Crystal  Space group  System  Functional  Remark  Result
Sr3MgV8Sn4O32  P-3m1  -  ML-r2SCAN  without LO-TO splitting  highest Γ-point phonon frequency 1002 1/cm
LiMnSnO4  Imma  -  ML-PBEsol+U  -  high-frequency relative permittivity 4.48
Zn35In5Pd7PtAu16  I4/mmm  -  ML-r2SCAN  -  estimated band-gap energy 0.00 eV
non-crystalline Se-Sb (31 at.% Sb, balance Se)  -  -  an ML model of a learned potential  -  density 5.13 g/cm³
SmNb2N4 (100)  Pnma  -  an ML model of the study of adsorption in HSE06+D4 (starting from r2SCAN's structures)  -  HSE06+D4 adsorption energy of hydrogen -0.94 eV
film of a-Ti0.7Si0.3O2 on InGaSb2  -  -  ML-r2SCAN with hybrid band edges  a learned potential made the glass; this method failed a lab check  conduction band discontinuity (Ti0.7Si0.3O2 relative to InGaSb2) 1.91 eV
non-crystalline Te-Si-Al-As (22 at.% Si, 16 at.% Al and 12 at.% As, balance Te)  -  -  ML-r2SCAN  a learned potential made the glass  dielectric constant κ (static) 12.2
Ca3Al2InP5  R-3m  -  ML-r2SCAN  -  average lattice thermal conductivity κ_L at 300 K without isotope scattering (Boltzmann transport equation, r2SCAN) 4.9 W/(m·K)
CaBi2O6  P-31m  -  ML-r2SCAN  -  electron effective mass 0.39 m₀
non-crystalline Te-Si-S-As (24 at.% Si, 15 at.% S and 11 at.% As, balance Te)  -  -  ML-r2SCAN with HSE06's shift  a learned potential made the glass; this method failed a lab check  estimated Tauc optical gap 1.08 eV
Sc3Hf2B4N3 (10-11)  R-3m  -  ML-r2SCAN  -  surface energy γ 2.86 J m-2
La2SiO2N2  Pnma  neutral La vacancy, μ_La at the La-rich limit  ML-r2SCAN  -  ΔE_f 9.43 eV
interface of LaScO3 with YGaO3 on AgNbO3(001)  -  -  an ML model of a dielectric-dependent hybrid + SOC  this method failed a lab check  valence band step from YGaO3 to LaScO3 0.15 eV
crystalline Zr3ScC4 on amorphous SiO2  -  -  ML-r2SCAN  a learned potential made the glass  unrelaxed interfacial separation energy per unit area 2.71 J m-2
SrRu2Sb2  I4/mmm  -  ML-r2SCAN  -  Drude plasma frequency 3.47 eV
Ba12PdZn6  R-3  -  ML-r2SCAN  -  estimated band-gap energy 0.00 eV
W3Sr/a-HfO2 interface  -  -  ML-r2SCAN  a learned potential made the glass; this method failed a lab check  effective metal work function 3.26 eV
Cs2Hf7O15 (20-1)  C2/m  from the bulk band edges  ML-HSE06  -  ionisation energy 6.68 eV
CsMn2V2O7Br  Pma2  -  ML-r2SCAN+U  without LO-TO splitting  highest Γ-point phonon frequency 948 1/cm
H2Si2O3  Ccc2  -  ML-r2SCAN  -  electron effective mass 0.86 m₀
Ti/GaP(001) interface  -  -  ML-r2SCAN  -  interfacial energy γ -1.68 J m-2
non-crystalline Si-Ti-Ta-O (cation ratio Si:Ti:Ta = 80:10:10)  -  -  ML-r2SCAN with HSE06's shift  a learned potential made the glass; this method failed a lab check  estimated Tauc optical gap 5.07 eV
CeVClO4  P4/mcc  -  ML-r2SCAN+U+rVV10  -  bulk modulus B 84 GPa
a-Fe-W-B (29 at.% W and 20 at.% B, balance Fe)  -  -  ML-r2SCAN  a learned potential made the glass  formation energy relative to the pure elements 0.15 eV atom⁻¹